Predictions of a model fitted to DFT:

Crystal; Symmetry; Case; Theory; Remark; Result
intermetallic Ir₂Zn₃Sn₅; P4/mmm, No. 123; -; ML-r²SCAN; -; predicted band gap 0.00 eV
hafnium cerium carbide (HfCeC₂); P4/mmm, No. 123; -; ML-r²SCAN; -; bulk modulus B0 184 GPa
Fm3̄m Au(111)/R3̄m Ba₃Nb₂O₈(011̄2) interface; -; -; ML-r²SCAN+rVV10 with HSE06 band edges; this method failed a lab check; Schottky barrier to the conduction band 3.22 eV
HgBe2Te3; Fdd2; -; ML-r²SCAN; -; r2SCAN electronic dielectric constant 8.4
hafnium aluminum nickel germanide (Hf₃Al₂Ni₂₀Ge₇); P4/mmm, No. 123; -; ML-PBEsol; -; bulk modulus B0 197 GPa
magnesium lanthanum oxide (MgLa₂O₄); Pnma, No. 62; -; ML-r²SCAN; -; formation enthalpy -3.37 eV per atom
calcium gallium nitride (Ca₃Ga₂N₄); C2/c, No. 15; Al-on-N substitution; ML-r²SCAN with HSE06 band edges; further charges may be stable; transition level ε(0/-1) measured from the VBM 1.87 eV
bismuth selenide (Bi₁₂Se₁₉); P2₁/m, No. 11; (010)-oriented surface; ML-BEEF-vdW, on RPBE's structures; -; CO adsorption energy (BEEF-vdW) -0.15 eV
beryllium magnesium zirconium arsenide (BeMgZr₂As₄); I4̄, No. 82; (121)-oriented surface; ML-r²SCAN; -; E_surf 0.77 J m⁻²
CdZnTeS; P3m1; (11-20) surface; ML-r²SCAN+rVV10; -; ionization potential 5.61 eV
AgMg(110)/orthorhombic perovskite-structured CaSnO₃(001) interface; -; -; ML-r²SCAN+rVV10 with HSE06 band edges; -; Schottky barrier to the conduction band 0.38 eV
amorphous B₀.₅₈H₀.₃₇Si₀.₀₅ (1.976 g/cc); -; -; ML-r²SCAN; a learned potential made the glass; static dielectric constant 9.8
Sr₃YHf₃Sc₉O₂₄; P2₁, No. 4; -; ML-r²SCAN; -; modulus of rigidity 88 GPa
R-3m Ti5Al2C3(0001) on P42/mnm SnO2(100); -; -; ML-r²SCAN+rVV10 with HSE06 band edges; this method failed a lab check; Schottky barrier to the conduction band -0.55 eV
intermetallic Ba₃Ca₄Ag₄; Immm, No. 71; -; ML-r²SCAN; -; ωp 2.48 eV
amorphous S81La19 oxynitride with 66% N; -; -; ML-r²SCAN+rVV10; a learned potential made the glass; formation energy per atom -1.12 eV per atom
Mg6Sc2Ta2O13; Cmmm; at 300 K; ML-r²SCAN; -; κ_lat without phonon-isotope scattering 7.6 W/mK
LiEuLuSe₂S; C2/m, No. 12; -; ML-r²SCAN; -; bulk modulus B0 53 GPa
SrLaSb₂Ir₂; P6̄2m, No. 189; -; ML-r²SCAN; -; formation enthalpy -0.85 eV per atom
Fm3̄m NdS(100)/P2₁2₁2₁ BaGeO₃(001) interface; -; -; ML-r²SCAN+rVV10 with HSE06 band edges; "this method failed a lab check; 4f levels left out"; Schottky barrier to the conduction band 0.13 eV
(110)-oriented La₃Gd₆Hf₄Sb₈Au₉ surface; I4̄3d, No. 220; from the bulk band edges; ML-HSE06; -; ionization potential 4.26 eV
manganese titanium boride (MnTiB); Cmcm, No. 63; -; ML-r²SCAN; -; bulk modulus B0 156 GPa
amorphous Ti₀.₄₄Si₀.₃₉Al₀.₁₇OxNy (N/(N+O) = 0.48); -; -; ML-r²SCAN+rVV10; a learned potential made the glass; formation energy per atom -2.21 eV per atom
GeTi on top of Al₂O₃; -; -; ML-r²SCAN; a learned potential made the glass; unrelaxed work of separation 1.28 J m⁻²